Estimates, from a fitted model

# ML-estimated Debye temperature θ_D [K]
Ge2Au3 = 160
NdOs2 = 200
CoO4V = 520
Ba3CoRhO6 = 290
Pb0.8Ge0.2Se0.95Te0.05 = 170
Si2As = 400
LaAuGa = 210
TiV2Rh20 = 440
Cl0.94B0.06 = 140
AgC6 = 430
Yb2AlGe2 = 250
RbGdBeS3 = 250
Bi2CrO6 = 260
HfScNb = 230
KV6Sn6 (#191) = 340
Ba2CuSe0.25W0.75O6 = 340
La3In2Cu2Se13 = 210
LiNiAsO4 = 530
BaNi2Sb2 = 210
NaRh2As2 = 250
AuAs2 = 220
LaAu2Pb2 = 140
Na0.88Nb3O1.26N2.74 = 470
Nb0.73Pb0.27 (#229) = 200